Within ML-PBEsol, the (201) surface plane of orthorhombic Re1 Si1 [Cmmm] is found to have a work function of 4.87 eV.